# Approximate values from a learned model for possibly hypothetical materials

amorphous Sb59Ga18Sn16W7 oxide by ML-r2SCAN+rVV10 (remark: a learned potential made the glass) -> ΔE_form -1.65 eV per atom
Co74Mo14B12 glass by ML-DFT (r2SCAN) (remark: a learned potential made the glass) -> ΔE_form 0.14 eV per atom
W85B8C2Ta5 glass by ML-DFT (r2SCAN) (remark: a learned potential made the glass) -> ΔE_form 0.31 eV per atom
Ge45As25S30 glass by ML-r2SCAN+rVV10 (remark: a learned potential made the glass) -> ΔE_form -0.04 eV per atom
amorphous Sn81Sc13Ti6 oxide by ML-r2SCAN+rVV10 (remark: a learned potential made the glass) -> ΔE_form -2.06 eV per atom
P38Sb22Te40 glass by ML-r2SCAN+rVV10 (remark: a learned potential made the glass) -> ΔE_form 0.09 eV per atom
77.3TeO2-22.7Al2O3 glass (mol%) by ML-r2SCAN+rVV10 (remark: a learned potential made the glass) -> ΔE_form -1.77 eV per atom
amorphous Mo57Nb22La21 oxide by ML-r2SCAN+rVV10 (remark: a learned potential made the glass) -> ΔE_form -2.72 eV per atom
Sb44Ta17Te18S21 glass by ML-r2SCAN+rVV10 (remark: a learned potential made the glass) -> ΔE_form -0.23 eV per atom
Si0.6Al0.26B0.14O1.075N0.483 glass by ML-r2SCAN+rVV10 (remark: a learned potential made the glass) -> ΔE_form -2.30 eV per atom
Si42C23N25H10 glass (2.497 g/cc) by ML-r2SCAN+rVV10 (remark: a learned potential made the glass) -> ΔE_form -0.35 eV per atom
C62B38 glass (2.901 g/cc) by ML-r2SCAN+rVV10 (remark: a learned potential made the glass) -> ΔE_form 0.49 eV per atom